These calculated values have been blurred a little, so none is exact

According to approximate HSE, N vacancy in Si2N2O (Cmc21) (remark: v_N(0) can rearrange into a lower defect; v_N can rearrange into a lower defect) has a (0/-) defect level above the top of the valence band of 3.56 eV.
At the approximate HSE level, Mg on Al's site next to Y on Al's site in alpha-Al2O3 (R-3c) shows a (+/0) defect level above the top of the valence band of 0.44 eV.
At the approximate HSE level, the Y-Sr pair (Y<sub>Hf</sub>–Sr<sub>Hf</sub>) in monoclinic HfZrO<sub>4</sub> (hafnium zirconate) (Pc) (chemically ordered alloy) (remark: the host may rearrange around Sr_Hf–Y_Hf(+2); the host may rearrange around Sr_Hf–Y_Hf(+1)) shows a (2+/+) defect level above the top of the valence band of 0.31 eV.
At the approximate HSE level, F on C's site next to Mg on Si's site in 4H-SiC (P63mc) shows a (+/-) defect level above the top of the valence band of 1.82 eV.